Output of a DFT surrogate for real and hypothetical materials (not simulated directly).

ML-r2SCAN run on Mo2Be3Si [P4332] finished: formation energy = -0.32 eV/atom
ML-r2SCAN+U+rVV10 run on cubic Ru2CoO4 [#227] finished: formation energy = -1.06 eV/atom
ML-r2SCAN+U+rVV10 run on rhombohedral MnNiO3 [#161] finished: formation energy = -1.59 eV/atom
ML-r2SCAN+U run on triclinic Bi2Zr2LiO6 [#1] finished: formation energy = -2.59 eV/atom
ML-PBEsol run on trigonal AgPd11Mg9Au15Si12 [#156] finished: formation energy = -0.44 eV/atom
ML-SCAN run on tetragonal Ir2LaBaSi6 [#99] finished: formation energy = -0.72 eV/atom
ML-r2SCAN run on cubic Al2GaRh3C [#227] finished: formation energy = -0.57 eV/atom
ML-r2SCANh run on tetragonal CdSb2O6 [#136] finished: formation energy = -1.49 eV/atom